{"compound": "SnAu2SrSe4", "space_group": "I222", "system": "antimony dopant on a tin site (SbSn), at the allowed chemical potentials that minimize its formation energy", "method": "ML-r²SCAN+rVV10 with HSE06 band edges", "remark": "further charges may be stable", "formation energy for E_F in the middle of the band gap [eV]": 0.7}
{"compound": "amorphous Ba0.79Mg0.21O0.69N0.21", "method": "ML-r²SCAN+rVV10", "remark": "a learned potential made the glass", "mass density [g cm⁻³]": 5.1}
{"compound": "amorphous Ga24S76 (at.%)", "method": "an ML model of a learned potential", "mass density [g cm⁻³]": 2.6}
{"compound": "Sn2CaSrK6I14", "space_group": "P212121", "method": "ML-r²SCAN+rVV10", "remark": "without LO-TO splitting", "highest phonon wavenumber at q = 0 (without LO–TO splitting) [cm⁻¹]": 169}